Machine-learning estimates, not calculations

{"formula": "α-Al2O3", "sg": "R-3c", "case": "1NN complex of the O interstitial with a single Zn atom replacing Al", "xc": "surrogate HSE06", "neutral-state association energy [eV]": 1.16}